A fitted model's guesses for possibly hypothetical materials (not first-principles results)

| Compound | Symmetry | System | Theory | Remark | Result |
|---|---|---|---|---|---|
| In4TlSbTeS4 | P-1, triclinic | - | ML-r2SCAN+rVV10 | - | C13 19 GPa |
| HfZrCo2Sb2 | R3m | - | ML-r²SCAN | - | average energy of the polar longitudinal-optic modes 34.3 meV |
| Mg3Sn11 intermetallic | Immm, orthorhombic | - | ML-r²SCAN | - | visible transmittance T_vis at a film thickness of 10 nm 12.4 % |
| Ba5Te4O | Immm | - | ML-r2SCAN+rVV10 | - | maximum phonon gap 35 cm⁻¹ |
| HfZr2Ta12Ru3 intermetallic | P4mm, tetragonal | - | ML-r²SCAN | - | imaginary part of the interband dielectric function at 2 eV 24.7 |
| RaGeTeO6 | P-31c, trigonal | evaluated at temperature T = 300 K | ML-r²SCAN | - | % of heat-carrying phonon scattering from 4ph processes 5.27 |
| Mo4Cr6Tl2Sc3Cs5O40 | P2, monoclinic | - | ML-r²SCAN | - | electron effective mass mn* (density of states) 9.4 m0 |
| BiLa6As2S3 | C2/m, monoclinic | - | ML-r2SCAN+rVV10 | - | imaginary part of the interband dielectric function at 1.5 eV 1.52 |
| FeRh3Bi12 | R-3 | - | ML-r2SCAN+rVV10 | - | highest magnetic moment on any atom 2.54 μB |
| GeGaCo2F8 | Cmmm, orthorhombic | - | ML-r2SCAN+U | - | c-axis hole effective mass 4.7 m0 |
| C3H9AlBr3Rh | P2_1/m, monoclinic | - | ML-r2SCAN + spin-orbit coupling | - | linear spin-splitting coefficient of the conduction band 0.0000 eV Å |
| rubidium samarium sulfide (RbSmS2) | R-3m, rhombohedral | - | ML-GW (G0W0 from r2SCAN) | 4f levels left out | predicted smallest direct band-gap energy Eg,dir 4.46 eV |
| Hf11O14 | C2/m | - | ML-r2SCAN+U shifted to the HSE06 gap | - | ideal solar conversion efficiency of a 0.5 micron thick PV cell without phonon-assisted absorption 11.9 % |
| actinium indium bismuth oxide (AcIn5Bi2O12) | Ia-3d, cubic | - | ML-r²SCAN | - | predicted dE_g^dir/d ln V -2.71 eV |
| Ca2AgIn intermetallic | Pmma, orthorhombic | - | ML-r²SCAN | - | TD 219 K |
| In0.25Al0.125Ga0.625N/Mg0.0625Cd0.25Zn0.6875O on ZnO(10−10) | - | - | ML-HSE06 + spin-orbit coupling | - | predicted band gap Eg of the first layer 2.53 eV |
| Cu8GeP3PdRh3 | P4/mmm | - | ML-r²SCAN | - | C44 53.8 GPa |
| Cu2PtIn2 intermetallic | C2/m, monoclinic | - | ML-r²SCAN | - | negative ratio of transverse to axial strain 0.372 |
| Mg6GePd2Au2O | P-62m, hexagonal | - | ML-r²SCAN | - | intensity reflection coefficient at 650 nm 66.0 % |
| Cs2NiBi2F10 | P3 | - | ML-r²SCAN | - | electron effective mass in the ab plane 7.6 m0 |
| indium oxide (InO2) | C2/m, monoclinic | - | ML-r2SCAN+rVV10 | - | c-axis hole effective mass 2.23 m0 |
| ordered LaPdGe0.5Si0.5 | P-6m2, hexagonal | - | ML-r²SCAN | - | imaginary part of the interband dielectric function at 1 eV 36.2 |
| barium magnesium indium phosphide (Ba2MgIn2P4) | C2/m, monoclinic | - | ML-r2SCAN+rVV10 | - | maximum longitudinal phonon frequency at the Gamma point 355 cm⁻¹ |
| non-crystalline In17Sn10.8Si8.3O63.8 | - | - | ML-r2SCAN with HSE06's shift | a learned potential made the glass; this method failed a lab check | index of refraction (n) for 633 nm light 1.942 |